Approximate values from a learned model for materials that may not exist:

Ge32Se17Te51 glass
functional: ML-r2SCAN with HSE06's shift
remark: a learned potential made the glass; this method failed a lab check
estimated E_Tauc: 0.67 eV

Na2PuMn7SiO19 [P-3m1]
functional: ML-HSE06, on the structure from r2SCAN+U+rVV10
electronic dielectric constant: 5.00

junction between BaSn0.5Hf0.5O3 and LaScO3 on a (001) KNbO3 substrate
functional: an ML model of a dielectric-dependent hybrid+SOC
remark: this method failed a lab check
ΔEv (BaHf0.5Sn0.5O3 relative to LaScO3): -0.57 eV

WMoS4 [Cmm2], H_i
functional: ML-DD-RSH-CAM
remark: further charges may be stable
(0/-1) thermodynamic transition level above the valence band edge: 1.25 eV

bromine in ruthenium at 650 K
functional: ML-r2SCAN
Gibbs energy of GB segregation: -1.57 eV

Sc10Te5As2Se5 [Cm]
functional: ML-r2SCAN
estimated bandgap energy: 0.00 eV

Al6Ge [P21/m]
functional: ML-PBEsol
elastic shear modulus: 28.0 GPa

strontium magnesium tantalate [P-3m1], neutral V_Sr, Sr-rich chemical potentials
functional: ML-r2SCAN
ΔEf: 9.49 eV

BaSrCa2F8 [P4122]
functional: ML-r2SCAN
electronic dielectric constant: 2.19

BaSrLuRuO6 [P1], at 300 K
functional: ML-r2SCAN
isotopically pure κph: 2.47 W/mK

film of bcc W(110) on cubic C(111), fit 3
functional: ML-r2SCAN+rVV10 with HSE06 band edges
remark: this method failed a lab check
n-type Schottky barrier height: 4.28 eV

Ga4V2O11 [P-1]
functional: ML-HSE06
estimated bandgap energy: 4.10 eV

NbCd2Ag4Au [Pmmm]
functional: ML-r2SCAN
bulk modulus B0: 110 GPa

junction between K0.5Ag0.5Ta0.75Nb0.25O3 and BaTi0.25Hf0.75O3 on a (001) KTa0.25Nb0.75O3 substrate
functional: an ML model of a dielectric-dependent hybrid+SOC
remark: this method failed a lab check
ΔEc (BaHf0.75Ti0.25O3 relative to K0.5Ag0.5Ta0.75Nb0.25O3): 0.86 eV

Ba15CaNi8O24 [C2]
functional: ML-r2SCAN+U
elastic shear modulus: 37.6 GPa

Hf2TiPd4Sb4 [I-42m]
functional: ML-r2SCAN
elastic shear modulus: 45.3 GPa

junction between GaSb0.625As0.375 and Ga0.6875In0.3125As on a (001) InP substrate
functional: ML-HSE06+SOC
remark: this method failed a lab check
ΔEc (In0.3125Ga0.6875As relative to GaAs0.375Sb0.625): -0.49 eV

Rb3Tl3CaBr8 [R-3m]
functional: ML-r2SCAN+rVV10
hole effective mass: 2.54 m_e

film of orthorhombic PtGe2(010) on cubic Ag2O(110)
functional: ML-r2SCAN+rVV10 with HSE06 band edges
remark: this method failed a lab check
n-type Schottky barrier height: 0.11 eV

RbEuTe2 [P63/mmc]
functional: ML-HSE06
estimated bandgap energy: 0.00 eV

Ti6Mn5Ga2TeN2 [Cmmm]
functional: ML-r2SCAN
E_form: -0.72 eV/atom

Cs3AlAs2 [P21/c]
functional: ML-r2SCAN+rVV10
bulk modulus B0: 15.4 GPa

film of Cu(111) on BiOCl(001)
functional: ML-r2SCAN+rVV10 with HSE06 band edges
n-type Schottky barrier height: -0.03 eV

P212121 Ag2GeO3(001) on Fdd2 Ag2O3(010)
functional: ML-r2SCAN+rVV10
remark: this method failed a lab check
work of separation W_sep: 2.00 J/m²

BaAc2O4 [C2/m], one barium and one actinium atom with their lattice sites swapped, charge: 0
functional: ML-r2SCAN+rVV10
E_f (close antisite pair): 0.73 eV

monolayer GeS on NbS2
functional: ML-r2SCAN+rVV10 with HSE06 band edges
remark: this method failed a lab check
n-type Schottky barrier height: 2.21 eV

C4H2N3S2 [P1]
functional: ML-r2SCAN
bulk modulus B0: 11.7 GPa

P3121 Te(10-10) on F-43m BAs(110)
functional: ML-r2SCAN+rVV10 with HSE06 band edges
ΔEv (Te relative to BAs): 0.34 eV

HgP2 [P43212], Ge_P
functional: ML-DD-RSH-CAM
remark: further charges may be stable
(0/-1) thermodynamic transition level above the valence band edge: 0.44 eV

SrYIn6 [P4/mmm]
functional: ML-r2SCAN
E_form: -0.45 eV/atom

dirubidium oxide [Fm-3m]
functional: ML-r2SCANh
remark: without LO-TO splitting
highest phonon wavenumber at q = 0 (without LO–TO splitting): 192 cm^-1

Fm-3m PbSe(100) on Cmc21 SrBi2Ta2O9(100)
functional: ML-r2SCAN+rVV10
remark: this method failed a lab check
work of separation W_sep: 0.67 J/m²